Surrogate-model predictions

We ran estimated r²SCAN+rVV10 on Nb3B2(100) on top of cubic GeTe(110) (remark: this method failed a lab check: work of separation) and found that its ideal work of separation (W_sep) is 3.3 J/m2.
When Ti5Al2C3(0001) on top of CaZnF4(101) is calculated with estimated r²SCAN+rVV10 (remark: this method failed a lab check: work of separation), the ideal work of separation (W_sep) is 2.95 J/m2.
When Li2ZrF6(10-10) on top of SrPo(100) is calculated with estimated r²SCAN+rVV10, the ideal work of separation (W_sep) is 0.47 J/m2.
When P-6m2 WN(10-10) on R-3m TlBiTe2(10-14) is calculated with estimated r²SCAN+rVV10 (remark: this method failed a lab check: work of separation), the ideal work of separation (W_sep) is 0.56 J/m2.
When β-Co(111) on top of B6P(01-12) is calculated with estimated r²SCAN+rVV10 (remark: this method failed a lab check: work of separation), the ideal work of separation (W_sep) is 3.49 J/m2.
When Co2FeAl(111) on top of FeSn(0001) is calculated with estimated r²SCAN+rVV10, the ideal work of separation (W_sep) is 4.22 J/m2.
When Nb3Si(100) on top of Pd4Se(001) is calculated with estimated r²SCAN+rVV10, the ideal work of separation (W_sep) is 4.86 J/m2.
When I4/mmm TiGa3(101) on I-42m Cu2HgSiTe4(110) is calculated with estimated r²SCAN+rVV10 (remark: this method failed a lab check: work of separation), the ideal work of separation (W_sep) is 1.42 J/m2.
When Ag2F(10-10) on top of Co2FeAl(111) is calculated with estimated r²SCAN+rVV10, the ideal work of separation (W_sep) is 2.29 J/m2.
When Pm-3m RuAl(100) on Pm-3n Mo3Ge(100) is calculated with estimated r²SCAN+rVV10, the ideal work of separation (W_sep) is 5.85 J/m2.
We ran estimated r²SCAN+rVV10 on MoP(10-11) on top of KLaO2(10-14) (remark: this method failed a lab check: work of separation) and found that its ideal work of separation (W_sep) is 0.98 J/m2.
We ran estimated r²SCAN+rVV10 on P63/mmc Zr2InN(0001) on P-6m2 TaN(10-10) and found that its ideal work of separation (W_sep) is 4.22 J/m2.
When Ti(0001) on LiNbO3(11−20) (lithium niobate structure) is calculated with estimated r²SCAN+rVV10 (remark: this method failed a lab check: a work of adhesion's change between two substrates), the separation work is 3.55 J/m2.
We ran estimated r²SCAN+rVV10 on I4/mmm Pr2O2Te(101) on P-421m BaS3(100) and found that its ideal work of separation (W_sep) is 0.88 J/m2.
When Ca2SnO4(101) on top of Ag2O(110) is calculated with estimated r²SCAN+rVV10, the ideal work of separation (W_sep) is 1.49 J/m2.
When ZrSi(010) on top of Na(100) is calculated with estimated r²SCAN+rVV10, the ideal work of separation (W_sep) is 0.96 J/m2.
We ran estimated r²SCAN+rVV10 on Fm-3m Al(110) on P-4m2 Si3Ge(112) [diamond structure (110)] (remark: this method failed a lab check: work of separation) and found that its ideal work of separation (W_sep) is 1.97 J/m2.
When Os(0001) on top of AgAlSe2(101) is calculated with estimated r²SCAN+rVV10 (remark: this method failed a lab check: work of separation), the ideal work of separation (W_sep) is 1.78 J/m2.
We ran estimated r²SCAN+rVV10 on ErMg(100) on top of Ho(0001) and found that its ideal work of separation (W_sep) is 2.4 J/m2.
When ZrB2(0001) on top of Li2O(111) is calculated with estimated r²SCAN+rVV10 (remark: this method failed a lab check: work of separation), the ideal work of separation (W_sep) is 1.39 J/m2.
We ran estimated r²SCAN+rVV10 on Ta4N5(100) on top of PrOCl(001) (remark: this method failed a lab check: work of separation) and found that its ideal work of separation (W_sep) is 0.67 J/m2.
We ran estimated r²SCAN+rVV10 on SnSe2(0001) on top of trigonal La2O3(0001) and found that its ideal work of separation (W_sep) is 0.51 J/m2.
When TiSe(10-10) on top of Na2S5(001) is calculated with estimated r²SCAN+rVV10 (remark: this method failed a lab check: work of separation), the ideal work of separation (W_sep) is 1.27 J/m2.
When HoTe(100) on top of ScN(100) is calculated with estimated r²SCAN+rVV10 (remark: this method failed a lab check: work of separation), the ideal work of separation (W_sep) is 0.96 J/m2.